These notes report only estimates from a machine-learned model of what the named methods would give, not calculations or measurements. Some random noise has been added.

According to surrogate HSE06, the binding energy for silicon containing one N atom in an interstitial position and Ta at a site normally held by Si as nearest neighbours (remark: all defects neutral) equals 2.8 eV.
For a layer of In(101) on a substrate of β-gallia-type Al2O3(100) with O at 4.6 atoms per nm² sandwiched between them (remark: not checked against measurements), the surrogate r2SCAN work of separation (relaxed, with the impurity staying on whichever surface gives the lower energy) is about 0.5 J/m².
Turning to an interstitial B atom and Mg substituting for Ga side by side in zinc-blende GaAs, the surrogate HSE06 neutral binding energy (referenced to the two isolated neutral defects, positive if pairing is favoured) amounts to 1.3 eV.
Surrogate HSE06 | silicon with Na on the Si sublattice sitting right next to the Y-on-Si substitution | neutral binding energy (referenced to the two isolated neutral defects, positive if pairing is favoured) | 3.4 eV
Surrogate HSE06 pair binding energy for one As atom in place of a host O atom next to a single C atom replacing O in rutile GeO2 (remark: all defects neutral): about 2.5 eV.
The work of separation after relaxation for Cu(111)/rock salt-type ZrC(001) with 6.0e14 H atoms per square centimetre between film and substrate (remark: this method has passed no lab check, and failed one on pairs that react), according to surrogate r2SCAN+rVV10, is about 1.8 J/m².
For the interfacial dopant segregation energy for one Zn atom in an interstitial position located at the Si(110)/ScSn2 boundary (remark: an idealized interface), the surrogate r2SCAN value is about -2.1 eV.
Surrogate HSE06 puts the stepwise interstitial binding energy for the dopant-decorated vacancy Zn3V in germanium with an interstitial Ti atom attached (remark: all defects neutral) at 1.83 eV.
Surrogate HSE06 | the nearest-neighbour configuration of C at a site normally held by Mo and the Se vacancy in monolayer MoSe2 | pairing energy (isolated neutral defects minus neutral pair, positive if bound) | 2.1 eV
As for the Bi(0001)-on-molybdenum disilicide-type MoSi2(101) interface carrying B at a coverage of 1.50 ML (remark: this method has passed no lab check, and failed one on pairs that react), the work of adhesion (energy per area to part the interface into relaxed surfaces, leaving the impurity where the energy is lower) with surrogate r2SCAN+rVV10 comes out at about 0.58 J/m2.
What does surrogate HSE06 give for the defect-defect binding energy of the 1NN complex of one C atom in place of a host Ca atom with an extra Mo atom between lattice sites in fluorite CaF2 (remark: all defects neutral)? 5.26 eV.
Modelling Ba occupying one Zn site with Fe at a site normally held by Zn as its nearest neighbour in zinc-blende ZnSe with surrogate HSE06, one finds that the binding energy (energy released when two neutral defects form a neutral pair) is 1.0 eV.
The binding energy that surrogate HSE06 assigns to Nb substituting for W as a nearest neighbour of a single Br atom replacing S in bulk 2H-WS2 (remark: all defects neutral) is about 1.6 eV.
[surrogate HSE06] The pair binding energy (energy of the isolated neutral defects minus that of the neutral pair) for the nearest-neighbour configuration of Pd at an interstitial site and a single S atom replacing O in MgO is 0.5 eV.
The surrogate HSE06 data give the pair binding energy for the vanadium-on-Ti substitution and an extra Mo atom between lattice sites on neighbouring sites in SrTiO3 (I4/mcm) (remark: all defects neutral) as 0.82 eV.
